According to ML-r2SCAN+rVV10, monolayer ZrNCl on ZrSiSe has an unrelaxed separation energy per unit area of 0.23 J/m2.

According to ML-r2SCAN+rVV10, the zirconium silicon sulfide–single-layer molybdenum diselenide interface has an unrelaxed separation energy per unit area of 0.30 J/m2.

According to ML-r2SCAN+rVV10, the copper(111)–single-layer bismuth selenide interface has an unrelaxed separation energy per unit area of 1.09 J/m2.

At the ML-r2SCAN+rVV10 level, the chromium(110)–single-layer hafnium diselenide interface shows an unrelaxed separation energy per unit area of 1.88 J/m2.

According to ML-r2SCAN+rVV10, the tin(100)–single-layer gallium(II) sulfide interface has an unrelaxed separation energy per unit area of 0.30 J/m2.

According to ML-r2SCAN+rVV10, the titanium nitride (100)–single-layer tin diselenide interface has an unrelaxed separation energy per unit area of 1.16 J/m2.

At the ML-r2SCAN+rVV10 level, the indium(101)–single-layer tin diselenide interface shows an unrelaxed separation energy per unit area of 0.88 J/m2.

At the ML-r2SCAN+rVV10 level, monolayer ZrSe3 on Fe(110) shows an unrelaxed separation energy per unit area of 2.51 J/m2.